Estimated by a model fitted to DFT

ML-predicted r2SCAN+rVV10 run on P42/mnm Ti2N(110) on Im-3m Ta(110) finished: work of separation = 3.9 J/m²
ML-predicted r2SCAN+rVV10 run on tetragonal Ca2ZnN2(001) covered by tetragonal MoO2(001) (remark: this method failed a lab check: work of separation) finished: work of separation = 2.1 J/m²
ML-predicted r2SCAN+rVV10 run on rhombohedral Ga2O3(10-11) covered by orthorhombic WP2(010) (remark: this method failed a lab check: work of separation) finished: work of separation = 1.4 J/m²
ML-predicted r2SCAN+rVV10 run on P4/mmm FePt(100) on Pm-3n Nb3Au(100) finished: work of separation = 4.6 J/m²
ML-predicted r2SCAN+rVV10 run on Fm-3m Pd(111) on I4/m Zr5Te4(110) finished: work of separation = 2.5 J/m²
ML-predicted r2SCAN+rVV10 run on cubic LuIr2(110) covered by tetragonal IrO2(110) finished: work of separation = 3.5 J/m²
ML-predicted r2SCAN+rVV10 run on Pm-3n Mo3Si(111) on P42/nmc HfO2(101) (remark: this method failed a lab check: work of separation) finished: work of separation = 2 J/m²
ML-predicted r2SCAN+rVV10 run on monoclinic Sc2Si2O7(010) covered by cubic HfN(100) (remark: this method failed a lab check: work of separation) finished: work of separation = 1.9 J/m²
ML-predicted r2SCAN+rVV10 run on P-62m Pt2Ge(10-10) on Pnma PdGe(111) finished: work of separation = 2.8 J/m²
ML-predicted r2SCAN+rVV10 run on cubic ZnGa2O4(110) covered by tetragonal Cu2ZnSiTe4(110) finished: work of separation = 0.9 J/m²
ML-predicted r2SCAN+rVV10 run on tetragonal Ti4O5(001) covered by cubic NbO(100) finished: work of separation = 2.4 J/m²
ML-predicted r2SCAN+rVV10 run on rhombohedral Ti8C5(0001) covered by trigonal PdTe2(0001) finished: work of separation = 3.1 J/m²
ML-predicted r2SCAN+rVV10 run on tetragonal AlGaAs2(100) [zincblende (110)] covered by cubic ScAl3(110) (remark: this method failed a lab check: work of separation) finished: work of separation = 1.9 J/m²
ML-predicted r2SCAN+rVV10 run on trigonal SrMg2As2(0001) covered by cubic ZrMo2(100) (remark: this method failed a lab check: work of separation) finished: work of separation = 2.1 J/m²
ML-predicted r2SCAN+rVV10 run on Be(0001)/C40-type TaSi2(11−21) interface (remark: this method has passed no lab check, and failed one on pairs that react) finished: work of separation = 2.7 J/m²
ML-predicted r2SCAN+rVV10 run on tetragonal Nb5Se4(110) covered by cubic Ni(111) finished: work of separation = 2.4 J/m²